Calculated results with some random noise added

A nearest-neighbor pair of Mg at a Ga site and Cd replacing a Ga atom in wurtzite GaN was studied in approximate HSE06, where its binding energy of the neutral pair equals 0.53 eV. Sr in place of one Hf atom beside Al in place of one Hf atom in HfO2 [Pca21] was studied in approximate HSE06 (remark: the host may rearrange around Al_Hf–Sr_Hf(+3); the host may rearrange around Al_Hf(+1); the host may rearrange around Sr_Hf(+2)), where its equilibrium binding energy at the host's own trapped hole's level equals 0.85 eV.